Formula & Space group & Method & ε(0) \\
\hline
trigonal Ca3In2S4 & No. 164 & ML-r²SCAN and r²SCAN+rVV10 & 25.7 \\